Machine-learning estimates, not calculations

ML-estimated HSE06 run on wurtzite ZnO [P63mc], In on Zn's site next to interstitial Li finished: pairing energy (neutral pair from neutral constituents, positive if bound) = -0.49 eV
ML-predicted HSE06 run on zinc blende Si0.5Ge0.5, complex formed by interstitial F and a S-on-Ge substitution, an ordered alloy finished: pairing energy (E_F at midgap, positive if bound) = 1.23 eV